# Values estimated by a neural network for materials that may not exist (not calculations)

[ML-r2SCAN] Sc₈Al₂In₅Ir₂Rh₆ (No. 139): daylight through a 10 nm film = 28.4 %
[ML-r2SCAN] Sc₃AlGa₂Ru₃ (No. 65): daylight through a 10 nm film = 22.3 %
[ML-r2SCAN+rVV10] La₂RhAu (No. 11): daylight through a 10 nm film = 25.5 %
[ML-r2SCAN] ErTiP (No. 129): daylight through a 10 nm film = 32.9 %
[ML-r2SCAN] Ca₃Nb₆Ga₁₂Ag₁₄Pt₆ (No. 111): daylight through a 10 nm film = 22.4 %
[ML-r2SCAN] Pd₂PoTe (No. 229): daylight through a 10 nm film = 37.1 %
[ML-r2SCAN] VTiP (No. 189): daylight through a 10 nm film = 18.9 %
[ML-r2SCAN] YbMgFe (No. 62): daylight through a 10 nm film = 25.0 %
[ML-r2SCAN+rVV10] La2MgGe4Pd26Pt (R3m): daylight through a 10 nm film = 22.1 %
[ML-r2SCAN] Hf₄Mn₄ZnPd₄Au₃ (No. 8): daylight through a 10 nm film = 26.2 %
[ML-r2SCAN] Mg₂Rh₂Ga (No. 83): daylight through a 10 nm film = 26.8 %
[ML-r2SCAN] MgLuCo₂ (No. 225): daylight through a 10 nm film = 26.1 %
[ML-r2SCAN] Mg₂₈Ga₇Ni₃₉AgPd₄ (No. 8): daylight through a 10 nm film = 35.4 %
[ML-r2SCAN] NbGa₃ (No. 221): daylight through a 10 nm film = 23.7 %
[ML-r2SCAN] Sr₂MgGa₃Al₄ (No. 115): daylight through a 10 nm film = 14.4 %
[ML-r2SCAN] Sc₈Mn₃Ga₃Ni₂C₇ (No. 2): daylight through a 10 nm film = 27.9 %
[ML-r2SCAN] LaCa₂Mg (No. 123): daylight through a 10 nm film = 39.3 %
[ML-r2SCAN] ZrGa₂Ni (No. 123): daylight through a 10 nm film = 25.4 %
[ML-r2SCAN] Ba₄Ta₃Si₉Ni₈ (No. 139): daylight through a 10 nm film = 30.5 %
[ML-r2SCAN] AgGe₆Sn₂ (No. 12): daylight through a 10 nm film = 22.1 %
[ML-r2SCAN] Hf2Cu7 (C2/m): daylight through a 10 nm film = 27.0 %
[ML-r2SCAN] CaYMg₁₄ (No. 187): daylight through a 10 nm film = 28.2 %
[ML-r2SCAN] Ho2Zn12Sn3Rh5 (P-62m): daylight through a 10 nm film = 26.5 %
[ML-r2SCAN] Pt₂ZrGa (No. 225): daylight through a 10 nm film = 44.4 %